Learned estimates of DFT results (not calculations):

## crystalline Ti3TaN4 gate on a-Al2O3, with 4.5 interfacial O atoms per nm²
ML-DFT-r2SCAN results
remark: a learned potential made the glass
unrelaxed work of separation: 3.95 J/m^2

## crystalline NiW on amorphous ZrO2
ML-DFT-r2SCAN results
remark: a learned potential made the glass
unrelaxed work of separation: 3.09 J/m^2

## crystalline V3Pb gate on a-Al2O3
ML-DFT-r2SCAN results
remark: a learned potential made the glass
unrelaxed work of separation: 1.62 J/m^2

## Hf3Pt gate on a-HfSiO4
ML-DFT-r2SCAN results
remark: a learned potential made the glass
unrelaxed work of separation: 2.88 J/m^2

## BeGa gate on a-ZrO2
ML-DFT-r2SCAN results
remark: a learned potential made the glass
unrelaxed work of separation: 2.22 J/m^2

## crystalline Nb3MoC4 gate on a-HfSiO4
ML-DFT-r2SCAN results
remark: a learned potential made the glass
unrelaxed work of separation: 0.95 J/m^2

## largely disordered CuHf on amorphous ZrO2
ML-DFT-r2SCAN results
remark: a learned potential made the glass
unrelaxed work of separation: 4.25 J/m^2

## crystalline Cu3Hf gate on a-HfO2
ML-DFT-r2SCAN results
remark: a learned potential made the glass
unrelaxed work of separation: 3.03 J/m^2

## Mg3Zr gate on a-HfO2
ML-DFT-r2SCAN results
remark: a learned potential made the glass
unrelaxed work of separation: 1.94 J/m^2

## Al3Cr gate on a-ZrO2, with 7 interfacial O atoms per nm²
ML-DFT-r2SCAN results
remark: a learned potential made the glass
unrelaxed work of separation: 2.93 J/m^2

## crystalline WMoN2 gate on a-HfO2
ML-DFT-r2SCAN results
remark: a learned potential made the glass
unrelaxed work of separation: 2.44 J/m^2

## crystalline Ta3ZrN4 gate on a-Al2O3, with 4.5 interfacial O atoms per nm²
ML-DFT-r2SCAN results
remark: a learned potential made the glass
unrelaxed work of separation: 4.15 J/m^2